Ca3ZnAl4O10 (Pca21, orthorhombic) by ML-r2SCAN, quasi-harmonic to first order => mean linear thermal expansion at 300 K by r2SCAN 7.5 10⁻⁶/K
BaSc2P2 (P-3m1, trigonal) by ML-r²SCAN => mean linear thermal expansion at 300 K 10.3 ppm/K
Cu2Si2GeIrPd3 (P21/m, monoclinic) by ML-r2SCAN, quasi-harmonic to first order => mean linear thermal expansion at 300 K by r2SCAN 12.1 10⁻⁶/K
HfTe2 (P-3m1, trigonal) by ML-r2SCAN+rVV10 => mean linear thermal expansion at 300 K 14.6 ppm/K
Hf2RuAu3 (I4/mmm, tetragonal) by ML-r2SCAN, quasi-harmonic to first order => mean linear thermal expansion at 300 K by r2SCAN 9.9 10⁻⁶/K
Y2Co2Cu5Ge6 (I4/mmm) by ML-r²SCAN => mean linear thermal expansion at 300 K 13.7 ppm/K
TaIrC2 (C2/m, monoclinic) by ML-r2SCAN, quasi-harmonic to first order => mean linear thermal expansion at 300 K by r2SCAN 5.5 10⁻⁶/K
TaCu3P2O9 (R-3, rhombohedral) by ML-r²SCAN => mean linear thermal expansion at 300 K 10.8 ppm/K
Ca2W2Si2C (C2/m, monoclinic) by ML-r2SCAN, quasi-harmonic to first order => mean linear thermal expansion at 300 K by r2SCAN 7.7 10⁻⁶/K
Y2RhPd (Pmc21, orthorhombic) by ML-r2SCAN, quasi-harmonic to first order => mean linear thermal expansion at 300 K by r2SCAN 10.7 10⁻⁶/K
Tl2BaSnS4 (P21/c, monoclinic) by ML-r2SCAN+rVV10, quasi-harmonic to first order => mean linear thermal expansion at 300 K by r2SCAN 21.0 10⁻⁶/K
CuAgZn6 (Pmm2) by ML-r2SCAN, quasi-harmonic to first order => mean linear thermal expansion at 300 K by r2SCAN 21.6 10⁻⁶/K
AgScSe2 (I-42d, tetragonal) by ML-r²SCAN => mean linear thermal expansion at 300 K 3.9 ppm/K
C11H14O8 (P21) by ML-r2SCAN, quasi-harmonic to first order => mean linear thermal expansion at 300 K by r2SCAN 22.5 10⁻⁶/K
Rh2MnGa (Fm-3m, cubic) by ML-r²SCAN => mean linear thermal expansion at 300 K 10.0 ppm/K
MgBe2P2 (P-3m1, trigonal) by ML-r2SCAN, quasi-harmonic to first order => mean linear thermal expansion at 300 K by r2SCAN 12.5 10⁻⁶/K
Zr16Si14SnGe (P-62m, hexagonal) by ML-r2SCAN, quasi-harmonic to first order => mean linear thermal expansion at 300 K by r2SCAN 8.3 10⁻⁶/K
KAlBi (C2/m) by ML-r2SCAN+rVV10 => mean linear thermal expansion at 300 K 20.2 ppm/K
Mg16ZnCd3S20 (Pmm2, orthorhombic) by ML-r2SCAN+rVV10, quasi-harmonic to first order => mean linear thermal expansion at 300 K by r2SCAN 4.5 10⁻⁶/K
Hf12Mg3Tc3C6N4 (R-3m, rhombohedral) by ML-r2SCAN, quasi-harmonic to first order => mean linear thermal expansion at 300 K by r2SCAN 6.4 10⁻⁶/K
LiHoGeO4 (Pnma, orthorhombic) by ML-r2SCAN, quasi-harmonic to first order => mean linear thermal expansion at 300 K by r2SCAN 11.9 10⁻⁶/K
Fe3PbGe2 (Cmmm, orthorhombic) by ML-r2SCAN, quasi-harmonic to first order => mean linear thermal expansion at 300 K by r2SCAN 16.2 10⁻⁶/K
Ti2Ni-type Hf2Pt by ML-r2SCAN, quasi-harmonic to first order => mean linear thermal expansion at 300 K by r2SCAN 7.1 10⁻⁶/K
SrCaTbBiO6 (P-1) by ML-r2SCAN, quasi-harmonic to first order => mean linear thermal expansion at 300 K by r2SCAN 8.8 10⁻⁶/K